Task: estimate the ML-r2SCAN shifted to the HSE06 gap result for LiAgMnF6 (P-31c).
Answer: refractive index along the c axis at 589 nm 2.03

Q: What does ML-r2SCAN+U shifted to the HSE06 gap give for F6K2NaV (No. 166)?
A: The refractive index along the c axis at 589 nm is 1.44.

Q: What does ML-r2SCAN shifted to the HSE06 gap give for Y2(CS3)3 (P63/m)?
A: The refractive index along the c axis at 589 nm is 2.37.

Task: estimate the ML-r2SCAN shifted to the HSE06 gap result for CaO8SZr2 (No. 65).
Answer: refractive index along the c axis at 589 nm 1.94

Q: What does ML-r2SCAN shifted to the HSE06 gap give for CuAs2O6 (C2/c)?
A: The refractive index along the c axis at 589 nm is 1.79.

Q: What does ML-r2SCAN shifted to the HSE06 gap give for BiO9Sb3 (No. 20)?
A: The refractive index along the c axis at 589 nm is 2.12.

Q: What does ML-r2SCAN+rVV10 shifted to the HSE06 gap give for HgMg2Se3 (No. 44)?
A: The refractive index along the c axis at 589 nm is 2.60.

Q: What does ML-r2SCAN+U+rVV10 shifted to the HSE06 gap give for Cl6MgTi (No. 162)?
A: The refractive index along the c axis at 589 nm is 2.05.

Task: estimate the ML-r2SCAN+rVV10 shifted to the HSE06 gap result for Na2PbSnBr6 (P-421c).
Answer: refractive index along the c axis at 589 nm 2.21

Q: What does ML-r2SCAN+rVV10 shifted to the HSE06 gap give for RbNaB2Cl8 (R-3m)?
A: The refractive index along the c axis at 589 nm is 1.64.

Q: What does ML-r2SCAN+rVV10 shifted to the HSE06 gap give for Br6Cs2HgPb (No. 146)?
A: The refractive index along the c axis at 589 nm is 2.29.

Task: estimate the ML-r2SCAN+rVV10 shifted to the HSE06 gap result for KAl(NH2)4 (R3).
Answer: refractive index along the c axis at 589 nm 1.60

Q: What does ML-r2SCAN+U shifted to the HSE06 gap give for BaF6MgZn (No. 163)?
A: The refractive index along the c axis at 589 nm is 1.43.

Q: What does ML-r2SCAN+rVV10 shifted to the HSE06 gap give for Br6KNdPb (No. 163)?
A: The refractive index along the c axis at 589 nm is 1.89.

Q: What does ML-r2SCAN shifted to the HSE06 gap give for BeGdS7Sm3 (No. 173)?
A: The refractive index along the c axis at 589 nm is 2.70.

Q: What does ML-r2SCAN shifted to the HSE06 gap give for SrCaMg2Se4O16 (R-3)?
A: The refractive index along the c axis at 589 nm is 1.73.